## Y8Sc7MoO24 [P-1]
ML-r2SCAN results
static permittivity: 20.6

## Mn2IrPd2 [Cmmm], (1 1 0) face
ML-RPBE results
adsorption energy of CO by RPBE: -1.57 eV

## Ca2NiSi [Amm2]
ML-r2SCAN results
bulk modulus: 48.5 GPa

## PtTe–1L PtSe2 interface
ML-r2SCAN+rVV10 with HSE06 band edges results
remark: this method failed a lab check
electron barrier: 0.84 eV

## infinite-layer SrNiO2, O vacancy (Va_O) diffusion, path: the easiest
ML-r2SCAN on a learned potential's paths results
migration barrier: 0.99 eV

## Ba2SnVO5 [Cmc21]
ML-r2SCAN results
plasma frequency: 1.12 eV

## Fm-3m Cu(110) on Cmcm CaSO4(010)
ML-r2SCAN+rVV10 results
remark: this method failed a lab check
work of separation: 0.48 J/m²

## ErPtSi [Pnma], (1 0 1) face
ML-r2SCAN results
work function: 3.15 eV

## I41/amd Mo2N(101) on Fm-3m TbN(100)
ML-r2SCAN+rVV10 with HSE06 band edges results
remark: this method failed a lab check; 4f levels left out
electron barrier: -0.20 eV

## Pr9Dy6Ni6Pd4 [P-3m1], (11-22) face
ML-r2SCAN results
surface energy: 1.01 J/m²

## Cs3MnCl7 [P4/mbm]
ML-r2SCAN+U+rVV10 results
predicted band gap: 0.86 eV

## LaYGa18B4N24 [P1]
ML-r2SCAN results
bulk modulus: 188 GPa

## RuAl(110) bonded to corundum-structured Ga2O3(01−12)
ML-r2SCAN+rVV10 with HSE06 band edges results
electron barrier: 1.10 eV

## Sr6SbAsI6 [Pm-3m]
ML-r2SCAN+rVV10 results
hole mass: 0.63 m_e

## Cd4ZnTe5 [R3m], N_Te
ML-HSE06 results
remark: further charges may be stable
transition level above valence band (0/-1): 0.07 eV

## SrCaZnN2 [I4mm], Sr_Zn
ML-DD-RSH-CAM results
remark: further charges may be stable
transition level above valence band (+1/0): 0.66 eV